Predictions of a model fitted to DFT for materials that may not exist.

| compound | space group | system | method | result |
|---|---|---|---|---|
| AgGaTeSe | I212121 | (001) surface | ML-RPBE | E_ads(H) from RPBE 0.65 eV |
| NiTeO₄ | P2/c, No. 13 | (010) surface plane | ML-RPBE | E_ads(Cl) from RPBE 0.80 eV |
| RhIn₅ | I4/mcm, No. 140 | (411) surface plane | an ML model of the study of adsorption in HSE06+D4 (starting from r²SCAN's structures) | ΔE_ads of O (HSE06-D4) 0.40 eV |
| CsLiThTe₃ | Cmcm, No. 63 | (221) surface plane | ML-RPBE | E_ads(C) from RPBE 4.40 eV |
| NbLa | P6₃/mmc, No. 194 | (101̄0) surface plane | ML-DFT-r2SCAN | Ead of H using r²SCAN -0.91 eV |
| VTc₂O₆ | P4̄2₁m, No. 113 | (101) surface plane | ML-DFT-r2SCAN | Ead of H using r²SCAN -0.81 eV |
| BaMg₁₃GaSn₄Pt₂ | P3m1, No. 156 | (112̄0) surface plane | ML-RPBE | RPBE adsorption energy of CH₃ 0.46 eV |
| Sc3GaC | Pm-3m | (111) surface | ML-RPBE | E_ads(N) from RPBE -2.04 eV |
| YSc2Ti3Fe12Ge6 | I4mm | (110) surface | ML-DFT-r2SCAN | Ead of H using r²SCAN -1.06 eV |
| Pr₂Ni₂Co | P6₃/mmc, No. 194 | (0001) surface plane | ML-DFT-r2SCAN | Ead of S using r²SCAN -3.28 eV |
| Yb₃Au₇B₂ | P6₃/mmc, No. 194 | (0001) surface plane | ML-RPBE | E_ads(C) from RPBE 3.74 eV |
| ZrIn | Cmmm, No. 65 | (111) surface plane | ML-RPBE | E_ads(O) from RPBE -2.02 eV |
| Ba₈Ni₂Cu | C2/m, No. 12 | (010) surface plane | ML-RPBE | E_ads(N) from RPBE -0.87 eV |
| Y₂Ta₄Co₃C₃ | C2/c, No. 15 | (201̄) surface plane | an ML model of the study of adsorption in HSE06+D4 (starting from r²SCAN's structures) | ΔE_ads of H (HSE06-D4) -1.18 eV |
| Ta₅Nb₅Ge₂₀Rh₈ | P4/mbm, No. 127 | (110) surface plane | ML-RPBE | E_ads(C) from RPBE 2.24 eV |
| ScP | Fm3̄m, No. 225 | (100) surface plane | ML-RPBE | RPBE adsorption energy of OOH 3.36 eV |
| V2Be | I4/mcm | (001) surface | an ML model of the study of adsorption in HSE06+D4 (starting from r²SCAN's structures) | ΔE_ads of H (HSE06-D4) -1.28 eV |
| TmTa₂Pd₉ | R3̄m, No. 166 | (022̄1) surface plane | ML-RPBE | E_ads(O) from RPBE -1.44 eV |
| Zr3InSe2 | P63/mmc | (0001) surface | ML-DFT-r2SCAN | Ead of H using r²SCAN -1.27 eV |
| Al₃Au | Pm3̄m, No. 221 | (111) surface plane | ML-DFT-r2SCAN | Ead of F using r²SCAN -1.80 eV |
| Ti₃Ga₂N | P4₁32, No. 213 | (110) surface plane | ML-RPBE | E_ads(C) from RPBE 1.36 eV |
| U2Si2BiP | P-62m | (30-32) surface | ML-DFT-r2SCAN | E_ads of H₂O (r2SCAN) -0.66 eV |
| ZrPd₂Co₂ | I4/mmm, No. 139 | (001) surface plane | an ML model of the study of adsorption in HSE06+D4 (starting from r²SCAN's structures) | adsorption energy E_ads of CH₃ calculated using HSE06 with the D4 dispersion correction 0.54 eV |
| HfCuBi | P4/nmm, No. 129 | (001) surface plane | ML-RPBE | RPBE adsorption energy of CO -0.12 eV |
| BiAuSe | P213 | (100) surface | ML-RPBE | E_ads(O) from RPBE 1.58 eV |
| Ga₂O₃ | R3̄c, No. 167 | (011̄2) surface plane | an ML model of the study of adsorption in HSE06 (starting from r²SCAN's structures) | CO adsorption energy (HSE06) -0.42 eV |
| Hf₅Sn₂ | R3̄m, No. 166 | (0001) surface plane | ML-DFT-r2SCAN | Ead of H using r²SCAN -1.15 eV |
| Nd₂RhAg | P2₁/m, No. 11 | (001) surface plane | ML-RPBE | E_ads(S) from RPBE -2.67 eV |
| SiZn₄Al | C2/m, No. 12 | (310) surface plane | ML-DFT-r2SCAN | Ead of O using r²SCAN -1.20 eV |
| TiSnO₄ | Pcca, No. 54 | (111) surface plane | ML-RPBE | RPBE adsorption energy of CO -0.53 eV |
| Zn₁₃Ru₁₆ | Fmmm, No. 69 | (010) surface plane | ML-RPBE | E_ads(H) from RPBE -0.22 eV |
| NiSn2 | Fm-3m | (111) surface | an ML model of the study of adsorption in HSE06 (starting from r²SCAN's structures) | hydrogen adsorption energy calculated with the HSE06 hybrid functional 0.01 eV |